Within ML-hybrid DFT (HSE06), Zn2GeOP2 (P6_3mc, no. 186) is found to have a predicted smallest valence-to-conduction band separation at the same k-point of 1.43 eV.
SGeAl2 (I-42d, no. 122) was studied in ML-hybrid DFT (HSE06), where its predicted smallest valence-to-conduction band separation at the same k-point equals 1.99 eV.
Within ML-r2SCAN+rVV10, Cs32Ag16As8P7N (P2_1/c, no. 14) is found to have a predicted smallest valence-to-conduction band separation at the same k-point of 1.15 eV.
Ba4PBr5 (Immm, no. 71) was studied in ML-hybrid DFT (HSE06), where its predicted smallest valence-to-conduction band separation at the same k-point equals 2.30 eV.
Within ML-hybrid DFT (HSE06), Li2IrBr6 (R-3, no. 148) is found to have a predicted smallest valence-to-conduction band separation at the same k-point of 1.01 eV.
Within ML-hybrid DFT (HSE06), NiPt4Se5 (P42/mmc) is found to have a predicted smallest valence-to-conduction band separation at the same k-point of 1.19 eV.
MgSc4Al6O16 (P2/c, no. 13) was studied in ML-hybrid DFT (HSE06), where its predicted smallest valence-to-conduction band separation at the same k-point equals 6.13 eV.
Within ML-r2SCAN+U, As2MgCo2O8 (C2/m, no. 12) is found to have a predicted smallest valence-to-conduction band separation at the same k-point of 2.89 eV.
Hf3Ag7RhW2O17 (P3m1, no. 156) was studied in ML-DFT (r2SCAN), where its predicted smallest valence-to-conduction band separation at the same k-point equals 1.43 eV.
CsLu(NH2)4 (C2/c, no. 15) was studied in ML-DFT (r2SCAN), where its predicted smallest valence-to-conduction band separation at the same k-point equals 3.16 eV.
LiInGe2O6 pyroxene was studied in ML-r2SCAN+rVV10, where its predicted smallest valence-to-conduction band separation at the same k-point equals 3.35 eV.
Sc5Si6W4N15 (P-4, no. 81) was studied in ML-DFT (r2SCAN), where its predicted smallest valence-to-conduction band separation at the same k-point equals 0.84 eV.
CaNiS3 (Pnma, no. 62) was studied in ML-DFT (r2SCAN), where its predicted smallest valence-to-conduction band separation at the same k-point equals 0.48 eV.
Within ML-hybrid DFT (HSE06), CaBiTlGe2O7 (Cmm2) is found to have a predicted smallest valence-to-conduction band separation at the same k-point of 4.22 eV.
Within ML-hybrid DFT (HSE06), Ba3CdCl8 (R-3m, no. 166) is found to have a predicted smallest valence-to-conduction band separation at the same k-point of 5.40 eV.
Fe2Si3O10 (P2_1/m, no. 11) was studied in ML-r2SCAN+U, where its predicted smallest valence-to-conduction band separation at the same k-point equals 0.95 eV.
Within ML-GW (G₀W₀@r2SCAN), LiIn5S8 (C2/m, no. 12) is found to have a predicted smallest valence-to-conduction band separation at the same k-point of 2.23 eV.
Within ML-r2SCAN+rVV10, Cs2O4S (P-1, no. 2) is found to have a predicted smallest valence-to-conduction band separation at the same k-point of 5.20 eV.
Cs16RbTl7As8Br48 (C2/m, no. 12) was studied in ML-hybrid DFT (HSE06), where its predicted smallest valence-to-conduction band separation at the same k-point equals 2.04 eV.
Mg5Ba3Ta4O18 (P3, no. 143) was studied in ML-r2SCAN+U, where its predicted smallest valence-to-conduction band separation at the same k-point equals 4.38 eV.
C15H7FO2 (P-1, no. 2) was studied in ML-hybrid DFT (HSE06), where its predicted smallest valence-to-conduction band separation at the same k-point equals 2.77 eV.
Cs3KB4F16 (P2/m, no. 10) was studied in ML-hybrid DFT (HSE06), where its predicted smallest valence-to-conduction band separation at the same k-point equals 9.45 eV.
In2YSe5 (C2/m, no. 12) was studied in ML-DFT (r2SCAN), where its predicted smallest valence-to-conduction band separation at the same k-point equals 0.98 eV.
BaY2TiO6 (C2/m, no. 12) was studied in ML-hybrid DFT (HSE06), where its predicted smallest valence-to-conduction band separation at the same k-point equals 4.97 eV.